Estimates from a network trained on simulations for known or invented materials (not simulated directly)

Calculations on a-Mg0.38Ta0.35Si0.27O1.795 with ML-r2SCAN+rVV10 (remark: a learned potential made the glass) yield a formation energy of -3.0 eV/atom.
With ML-r2SCAN+rVV10, we obtain for a (110)-oriented In2BiS4 surface [P4/nnc] an ionization energy of 5.6 eV.
With an ML model of the study of adsorption in HSE06 (starting from r2SCAN's structures), we obtain for a (21-1)-oriented In2LuB3O9 surface [C2/c] an adsorption energy of OH by HSE06 of 1.8 eV.
Calculations on cubic ZrO2(111) on top of ZnSiO3(100) with ML-r2SCAN+rVV10 with HSE06 band edges yield a valence offset (film less substrate) of 0.1 eV.
With ML-r2SCAN+rVV10 with HSE06 band edges, we obtain for an interstitial H atom in PbS2 [Pa-3] (remark: further charges may be stable) a transition level above valence band (0/-1) of 0.1 eV.
Calculations on Zn vacancy (V_Zn) diffusion in ZnAs2 [P4_32_12] (ion charge: 2, path: the easiest) with ML-HSE06 on a learned potential's paths yield a migration barrier of 1.1 eV.
Calculations on the Ag(111)–single-layer InSe interface with ML-r2SCAN+rVV10 with HSE06 band edges (remark: this method failed a lab check) yield an electron barrier of 0.1 eV.
Calculations on CaPdF6(01-12) on a Ta3Al2C(100) substrate with ML-r2SCAN+rVV10 (remark: this method failed a lab check) yield a work of separation of 5.3 J/m².
With ML-r2SCAN, we obtain for RhIrTi4C2 [P4/mmm] a mean linear thermal expansion at 300 K of 7 ppm/K.
With ML-r2SCAN, we obtain for ZnTi6C4 [Cmcm] a phonon-limited resistivity at 300 K of 35 μΩ cm.
Calculations on Si3Ge(112) [diamond structure (110)] on a RbAu(110) substrate with ML-r2SCAN+rVV10 (remark: this method failed a lab check) yield a work of separation of 1.2 J/m².
With ML-r2SCAN, we obtain for the (101) surface of ZrOsB2 [Pnma] a work function of 3.2 eV.
With ML-RPBE, we obtain for the (011) surface of PtAl [Pnma] an adsorption energy of CO by RPBE of -0.5 eV.
With ML-r2SCAN, we obtain for the a-SiO2/a-HfO2 interface with Ce–Te oxide interlayer (cation ratio 50:50) (remark: a learned potential made the glass; this method failed a lab check; the HfO2 is largely crystalline) a threshold shift of -0.63 V.
Calculations on RuAl(110) on Ga2O3(0001) (corundum structure) with ML-r2SCAN+rVV10 (remark: this method failed a lab check) yield a work of separation of 1.5 J/m².
With ML-r2SCAN, we obtain for Ti2Cu3 on Ge(110) an interface energy of -0.2 J/m².
Calculations on Si vacancy in SiOS [Pnma] with ML-PBE0 (remark: further charges may be stable) yield a transition level above valence band (+1/0) of 1.3 eV.
Calculations on Re(0001) bonded to La2O3(0001) with ML-r2SCAN+rVV10 with HSE06 band edges yield an electron barrier of 1.9 eV.
Calculations on amorphous silicon aluminum oxynitride (Al/(Si+Al) = 0.42, N/(N+O) = 0.39) with ML-r2SCAN+rVV10 (remark: a learned potential made the glass) yield a formation energy of -2.2 eV/atom.
With ML-r2SCAN+rVV10, we obtain for In2ScS4 [C2/m] a mean electron effective mass of 0.9 m_e.
Calculations on the Sn vacancy in SnMgAg2S4 [I-42m] (under the most favorable growth conditions for the defect) with ML-r2SCAN+rVV10 with HSE06 band edges (remark: further charges may be stable) yield a formation energy with Fermi level in mid gap of 3.0 eV.
Calculations on K2BaSiSn4 [P2_12_12] with ML-HSE06 yield a formation energy of -0.3 eV/atom.
With ML-r2SCAN with HSE06 band edges, we obtain for Er5Si3 on O-terminated diamond(100) (remark: this method failed a lab check; 4f levels left out) an electron barrier of 3.5 eV.
With ML-r2SCAN, we obtain for AlZnPSe [P3m1] (temperature: 300) a mean lattice thermal conductivity with one isotope of each element at 300 K by the Boltzmann equation in r2SCAN of 26 W/(m K).
With ML-r2SCAN, we obtain for Fe3MnN4 [R3m] a bulk modulus of 167 GPa.
Calculations on a native Ge interstitial in CaGe3Se4 [R3m] with ML-HSE06 (remark: further charges may be stable) yield a transition level above valence band (+1/0) of 0.6 eV.
With ML-r2SCAN, we obtain for a (105)-oriented GaAgLa surface [I4/mmm] a surface energy of 1.0 J/m2.
With ML-HSE06, we obtain for a-Si0.69Al0.16Y0.15O1.845 (remark: a learned potential made the glass) an estimated gap with tail states of 5.9 eV.
With ML-r2SCAN, we obtain for Cu4Zn2Na3P3Se12 [I-42m] an electronic permittivity by r2SCAN of 6.9.
With ML-r2SCAN with HSE06's shift, we obtain for a-Hf0.87Si0.08La0.05O1.97 (remark: a learned potential made the glass; this method failed a lab check) an estimated Tauc gap of 5.6 eV.
Calculations on Ge on As's site in As4S4 [P21/c] with an ML model of the study of a defect (r2SCAN+rVV10, against HSE06's band edges) (remark: further charges may be stable) yield a defect's formation energy in mid-gap, under the growth that favours it of 0.9 eV.
Calculations on Tl/Ge site exchange in Tl2GeS3 [Imm2] (charge: 0) with ML-r2SCAN yield an energy to exchange two nearby atoms of 1.7 eV.